Approximate values from a learned model for materials that may not exist.

a film of Fm-3m Au(111) on Pnma Sn2S3(001) was studied in ML-r2SCAN+rVV10 with HSE06 band edges (remark: this method failed a lab check), where its electron barrier equals 0.44 eV.
Within ML-r2SCAN+rVV10 with HSE06 band edges, a film of Pnma TiSi(210) on Fd-3m La2Hf2O7(110) (remark: this method failed a lab check) is found to have an electron barrier of 2.04 eV.
Within ML-r2SCAN+rVV10 with HSE06 band edges, Fm-3m Ag(110) on Pmc21 ScAlN2(010) [wurtzite (10-10)] (remark: this method failed a lab check) is found to have an electron barrier of 2.56 eV.
a film of P6_3/mmc MnSb(10-11) on P6_3mc GaN(11-20) was studied in ML-r2SCAN+rVV10 with HSE06 band edges (remark: this method failed a lab check), where its electron barrier equals 1.00 eV.